# Predictions of a model fitted to DFT for real and hypothetical materials (not first-principles results)

Q: What does ML-HSE06 give for Na2Cd2O3 (I213)?
A: The static permittivity is 9.1.

Q: What does ML-r2SCAN+rVV10 give for bilayer MgTe (remark: this method failed a lab check)?
A: The work of separation is 0.231 J/m².

Task: estimate the ML-r2SCAN result for Ag2Ga5Y (Immm, orthorhombic).
Answer: energy of formation -0.21 eV/atom

Task: estimate the ML-r2SCAN with HSE06's shift result for melt-quenched amorphous Al–Hf–Lu–O (19.8 at.% Al, 9.2 at.% Hf, 9.2 at.% Lu and 61.8 at.% O) (remark: a learned potential made the glass; this method failed a lab check).
Answer: predicted Tauc gap 5.74 eV